# A fitted model's guesses for possibly hypothetical materials (not calculations)

We ran ML-r²SCAN+rVV10 with HSE06 band edges on monolayer GaS on graphite (remark: this method failed a lab check) and found that its electron barrier is 0.99 eV.

When zirconium nitride chloride monolayer/titanium carbide (100) is calculated with ML-r²SCAN+rVV10 with HSE06 band edges (remark: this method failed a lab check), the electron barrier is 0.20 eV.

When monolayer WS2 on ZrSiSe is calculated with ML-r²SCAN+rVV10 with HSE06 band edges (remark: this method failed a lab check), the electron barrier is 1.16 eV.

We ran ML-r²SCAN+rVV10 with HSE06 band edges on zirconium disulfide monolayer/zirconium silicon sulfide (remark: this method failed a lab check) and found that its electron barrier is 0.28 eV.